At the ML-r²SCAN+rVV10 level, C₁₂H₁₄BiO₅As₂ in P2₁, No. 4 shows an estimated Eg of 3.45 eV.

According to ML-HSE06 + SOC, the In₀.₁₈₇₅Al₀.₃₇₅Ga₀.₄₃₇₅As/In₀.₃₁₂₅Ga₀.₆₈₇₅P heterojunction (substrate: GaAs(001)) (remark: this method failed a lab check) has a ΔEv (In₀.₁₈₇₅Al₀.₃₇₅Ga₀.₄₃₇₅As relative to In₀.₃₁₂₅Ga₀.₆₈₇₅P) of 0.28 eV.

At the ML-r²SCAN+rVV10 level, Si₁₆H₁₃N₃O₅S in P-1, No. 2 shows an estimated Eg of 2.52 eV.

According to ML-DFT-r2SCAN, GaB₂₆As₂₇ in F-43m, No. 216 has a shear elastic modulus of 129 GPa.

At the ML-DFT-r2SCAN level, Cu₃ZnPd₃ in R3m, No. 160 shows a plasma frequency ωp of 5.77 eV.

At the ML-DFT-r2SCAN level, a-In₁₀Ge₈As₈₂ (remark: a learned potential made the glass) shows a static dielectric constant of 18.9.

At the ML-DFT-r2SCAN level, Co₃As₂ in C2/m, No. 12 shows a shear elastic modulus of 68 GPa.

According to ML-r²SCAN+rVV10, a-Si₄₉C₅₁ (2.342 g/cc) (remark: a learned potential made the glass) has a Young modulus of 197 GPa.

At the ML-r²SCAN+rVV10 level, amorphous Ta69Zn22Hf9 oxide (remark: a learned potential made the glass) shows a Young modulus of 98 GPa.

At the ML-DFT-r2SCAN level, TcNbO₄ in I4₁md, No. 109 shows a formation enthalpy of -2.30 eV per atom.

According to ML-DFT-PBEsol, TiCu₄SiSn₂ in Pnn2, No. 34 has a formation enthalpy of -0.13 eV per atom.

According to ML-r²SCAN+U, SrCrHfO₆ in P312, No. 149 has an effective mass (holes) of 3.17 mₑ.